Surrogate-model predictions

[ML-estimated HSE06 hybrid DFT] α-quartz SiO₂, complex formed by substitutional Nb on the Si site and a Li interstitial defect (Nb(Si)–Liᵢ) (remark: shallow levels aren't counted): acceptor level (-1/0) below E_c = 0.5 eV
[estimated HSE06 hybrid DFT] θ-Al₂O₃, complex formed by substitutional Be on the Al site and substitutional Li on the Al site (Be(Al)–Li(Al)) (remark: shallow levels aren't counted): double acceptor level (-2/-1) below E_c = 4.83 eV